These calculated values have been blurred a little, so none is exact.

If approximate HSE06 is used for B_Si–C_Si in β-trisilicon tetranitride (remark: some electrons of B_Si–C_Si(-4) may be the host's own; B_Si–C_Si(-4) may not be converged), the resulting transition level (−3/−4) above E_v is 6.0 eV.
The entry for As_N–Ca_Ga in gallium mononitride (remark: As_N–Ca_Ga can rearrange into a lower defect) records the approximate r²SCAN lowest energy found at a separation of 3.74 Å relative to the nearest-neighbor pair (charge state -1) as -0.66 eV.
The approximate r²SCAN prediction for the E_bind (> 0 is attractive) for Al_Hf⁻¹ + Sr_Hf⁰ → (Al_Hf-Sr_Hf)⁻¹ of Al_Hf–Sr_Hf in o-hafnium(IV) oxide (Pca21) (remark: the host may rearrange around Al_Hf–Sr_Hf(-1)) is about 1.67 eV.
In approximate r2SCAN+rVV10 with HSE06 band edges, the valence-band edge of WSSe above that of CdCl2 associated with monolayer CdCl2 stacked on monolayer WSSe (remark: this method failed a lab check: barrier for holes) is about 3.79 eV.
Entry for vacancy-mediated Si diffusion on the Ta sublattice in bcc elemental tantalum: approximate r²SCAN impurity-vacancy binding energy (positive for attraction) = about 0.49 eV.
Estimated activation barrier for 3D migration (upper bound) for vacancy-mediated Ni diffusion on the Ta sublattice in WC-type tantalum(III) nitride (approximate r²SCAN): 3.7 eV.
The short answer is that the approximate r²SCAN solute segregation energy at the strongest trapping site for copper in tantalum at 800 K is about -1.1 eV.
Density functional theory with approximate r2SCAN+rVV10 with HSE06 band edges puts the valence-band edge of Mo0.5W0.5S2 above that of WSeS for monolayer WSeS stacked on monolayer MoxW1−xS2 (x = 0.5) (remark: this method failed a lab check: barrier for holes) at about -0.4 eV.
Turning to the B dopant occupying Si site 1 in layer 3 of an amorphous Ti0.62(Si,Ge)0.38 contact to Si0.5Ge0.5 (2 Ge and 2 Si nearest neighbors, sample 1), the approximate r2SCAN (Ansatz, on VASP's structure) dopant segregation energy referenced to the bulk amounts to about -0.3 eV.
For the conduction-band edge of Ca0.5Pb0.5Hf0.5Ge0.5O3 above that of SrTiO3 of SrTiO3/Ca0.5Pb0.5Hf0.5Ge0.5O3 on a (001) SrTiO3 substrate (remark: this method failed a lab check: barrier for electrons), approximate dielectric-dependent hybrid+SOC yields about 2.20 eV.
The entry for F_O–Mg_Hf in ordered Hf0.5Zr0.5O2 (Pc, ordered alloy) records the approximate r²SCAN lowest energy found at a separation of 4.45 Å relative to the nearest-neighbor pair (charge state -1) as 0.50 eV.
Note on a vacancy of Ge next to a vacancy of O in rutile GeO2 (P42/mnm) (remark: the host may rearrange around v_Ge–v_O(+1); v_Ge–v_O can rearrange into a lower defect): metastable donor level (+1/0) above E_v with approximate HSE06 is 1.27 eV.
